Estimated by a model fitted to DFT

{"formula": "film of ScAlN2(110) [wurtzite (10-10)] on TlBr(110)", "xc": "surrogate r2SCAN+rVV10", "work of separation [J/m²]": 0.93}
{"formula": "film of TiAl(101) on BeSe(111)A", "xc": "surrogate r2SCAN+rVV10", "remark": "this method failed a lab check: work of separation", "work of separation [J/m²]": 1.42}
{"formula": "film of TiGe2(010) on SiTe2(0001)", "xc": "surrogate r2SCAN+rVV10", "work of separation [J/m²]": 0.98}
{"formula": "film of Li2Se(110) on Sc2S3(001)", "xc": "surrogate r2SCAN+rVV10", "work of separation [J/m²]": 0.62}